Estimates from a network trained on simulations for known or invented materials (not first-principles results)

Mo5Hf3N8 [Im-3m] / ML-r2SCAN meta-GGA / density 10.8 g/cm³
CaCu₃Sr₄O₁₂ (calcium copper strontium oxide) [No. 204] / ML-r2SCAN meta-GGA / magnitude of the spin polarization at the Fermi level 79.6 %
Ba7 Ca1 O15 Pb1 Zr1 [No. 2] / ML-HSE06 hybrid DFT / estimated minimum direct band gap 3.17 eV
Hf1 Ni1 O7 Si2 [No. 5] / ML-r2SCAN+U+rVV10 / C66 57.3 GPa
intermetallic Y₆PdIn₅ [No. 65] / ML-r2SCAN meta-GGA / reflectance at 450 nm 52.9 %
LaCrO₃ (lanthanum chromium oxide) [No. 166] / ML-r2SCAN+rVV10 shifted to the HSE06 gap / birefringence Δn at long wavelengths 0.049
As1 F1 Sr1 Zn1 [No. 129], tantalum atom occupying a strontium lattice site (Ta_Sr) / ML-HSE06 hybrid DFT (remark: further charges may be stable) / transition level ε(0/-1) measured down from the CBM 0.01 eV
Ba3Sr2Ca5Sb8 [P-6m2] / ML-r2SCAN+rVV10 / phonon free energy Fph(50 K) 18.9 meV atom⁻¹